Estimates, from a fitted model

Table. ML-estimated high-frequency dielectric constant.
CsSrCl0.06Br2.94 = 2.7
Rb3Cr4In3S12 = 6.0
MnTi4Cu3S12 = 14
Li0.9Na0.1Cl = 2.7
SmGaO3 = 4.2
NiP2O6 = 2.7
Rb3PO4 = 2.4
LiZrNbS5 = 9
Fe1.704Co1.136O4 = 5.9
Ho3CrO6 (No. 58) = 4.0
P3Ru = 15
NiH4SO6 (No. 36) = 2.6
Ca6Eu3CoP7 = 9
Cr2PtS4 = 12
Rb3Li3CaF8 = 2.0
SrO0.4S0.6 = 4.1
B0.12Ga0.38In0.5P = 9
MnAlInSe4 (No. 82) = 5.9
Li6LaFe4P26 = 14
CrS2 (No. 225) = 13
Ca2CoO6Sb = 4.4
BaSe3B = 5.1
K0.94Na0.06F = 1.8
quadruple perovskite SrCu3Sn4O12 = 4.6